compound, method, interfacial energy σ [J m⁻²]
PtTe₂ on an AlN (0001) substrate, ML-r2SCAN meta-GGA, 1.90
BePd on a c-BN (001) substrate, ML-r2SCAN meta-GGA, 3.52
TiAl₃ on a CdSe (101̄0) substrate, ML-r2SCAN meta-GGA, 0.74
Pt on a Cd₂SeTe (110) substrate, ML-r2SCAN meta-GGA, 0.58
RuO₂ on an AlP (001) substrate, ML-r2SCAN meta-GGA, -4.04
ZrCr₂ on a Ge (110) substrate, ML-r2SCAN meta-GGA, -0.18
TaNi₃ on a CdS (0001) substrate, ML-r2SCAN meta-GGA, 0.92
V₃Pt on an InGaP₂ (001) substrate, ML-r2SCAN meta-GGA, 0.43
IrGa on an AlN (101̄0) substrate, ML-r2SCAN meta-GGA, 1.79
V₃Ir on a Si (111) substrate, ML-r2SCAN meta-GGA, 0.55
Sc on 6H-SiC(000-1), ML-r2SCAN meta-GGA, -1.02
"WN on a Si (111) substrate, with Ge segregation", ML-r2SCAN meta-GGA, -1.48
TiFe₂ on a GaN (101̄0) substrate, ML-r2SCAN meta-GGA, 1.89
RhO₂ on a CdS (101̄0) substrate, ML-r2SCAN meta-GGA, 0.21
Rh₃Se₈ on a Si (110) substrate, ML-r2SCAN meta-GGA, 0.34
MgAg on AlP(110), ML-r2SCAN meta-GGA, 0.77